Estimates, from a fitted model

# ML-estimated highest Γ-point phonon frequency [cm⁻¹]; ML-estimated melting temperature T_m [kelvin]; ML-estimated atomic volume [Å³]; ML-estimated Debye temperature Θ_D [K]
C4KSb4Tl | 1200 816 26 170
ZnNiPtS4 | 380 1196 17.1 320
BaAl2S4 | 520 1621 25 290
KNSZr | 550 1719 18.8 410
Hf4Rh2N (hafnium rhodium nitride) | 510 2090 16.3 230
EuVO3 (europium vanadium oxide) | 560 2212 11.5 520
C2LiN3 | 2300 641 10.6 460
Cs2H4Pd | 1900 632 24 140
ScAsO4 | 910 1714 11.3 580
BaCe3ZrO9 (barium cerium zirconium oxide) (P-6c2) | 660 2322 14.7 420
Cd0.8Mg0.2 intermetallic | 170 616 21 190
Li2Zn(WO4)2 | 910 1205 11.0 360
F3N2OYZr2 | 770 1971 12.9 460
Cr3NO9 | 1400 891 13.2 360
BaAuSe5 | 250 939 29 160
K0.6Na0.4ZnF3 (potassium sodium zinc fluoride) | 510 1067 12.8 420
CsH8LaO7 | 3400 690 11.3 280
NiPSb | 380 1115 17.4 350
Sc2Al4PtO10 (scandium aluminum platinum oxide) | 830 1986 9.8 670
I-42m GeLi2MnTe4 | 320 898 29 180
Be2Cd2KTaTe7 | 470 1055 30 140
Sn0.06Al0.94P (tin aluminum phosphide) (F-43m) | 450 2057 21 500
Rb2SeF6 | 560 721 17.7 190
Li2CoW2S8 (lithium cobalt tungsten sulfide) | 500 1044 19.4 250
LaLu2AgO5 | 640 2022 14.4 330
Na2As2 (sodium arsenide) | 250 859 24 240
NaNdGeO4 | 780 1645 13.9 410
CuNa(CrO4)2 | 930 864 13.4 340
Eu4Br6S | 190 1137 30 180
Br6O2S | 930 273 29 110
F15Ge3La | 730 602 14.6 270
CdO6PbSi2 | 1000 1423 12.9 390